Learned estimates of DFT results for known or invented materials (not first-principles results):

According to ML-DFT-r2SCAN, As2Sr5 (#13) has a formation energy of -0.89 eV/atom.

At the ML-r²SCAN+U+rVV10 level, Br6In2Np (#14) shows a formation energy of -1.24 eV/atom.

At the ML-PBEsol + SOC level, Au2Ba2In (#65) shows a resistivity at 300 K of 48 μΩ cm.

At the ML-DFT-r2SCAN level, amorphous B73Cr27 oxynitride with 50% N (remark: a learned potential made the glass) shows a static dielectric constant of 7.9.

At the ML-r²SCAN+rVV10 level, amorphous Ti0.35La0.32Zr0.21W0.12O1.96 (remark: a learned potential made the glass) shows a Young's modulus of 96 GPa.

At the ML-r²SCAN+rVV10 level, Li(110) on YF3(111) (β-YF3 structure) (remark: this method failed a lab check) shows a work of separation of 0.80 J/m².

At the ML-DFT-r2SCAN level, amorphous Zn0.38Sc0.37W0.25O1.685 (remark: a learned potential made the glass) shows a static dielectric constant of 16.3.

At the ML-r²SCAN+rVV10 level, Rb2HfSi3O9 (P63/m) shows an electron effective mass of 0.50 m_e.

According to ML-r²SCAN+rVV10, bilayer SbI3 (remark: this method failed a lab check) has a work of separation of 0.192 J/m².

According to ML-DFT-r2SCAN, Cd2Nb4O14Si (#15) has an electronic permittivity by r2SCAN of 4.95.

According to ML-r²SCAN+U and HSE06, Cl8Li6V (#225) has an electronic permittivity of 2.85.

According to ML-r²SCAN+rVV10, fcc Ag (111) on a rhombohedral Sb2TeSe2 (0001) substrate (remark: this method failed a lab check) has a work of separation of 0.71 J/m².

According to ML-r²SCAN+rVV10 with HSE06 band edges, Fm-3m BaF2(110) on I-42d CuGaTe2(110) has a valence offset (film less substrate) of -5.17 eV.

At the ML-r²SCAN+rVV10 with HSE06 band edges level, R-3m B13C2(01-15) on I-42d CuInSe2(110) (remark: this method failed a lab check) shows an electron barrier of -0.10 eV.

At the ML-DFT-r2SCAN level, hafnium monoboride (#187) shows a mean linear thermal expansion at 300 K of 5.7 ppm/K.

At the ML-DFT-r2SCAN level, C5NbTa2Ti2(11-20) surface (#160) shows a work function of 3.89 eV.